Li4InI5 [I4/mmm] / ML-r2SCAN + SOC / VB spin-splitting coefficient α: 0.0000 eV Å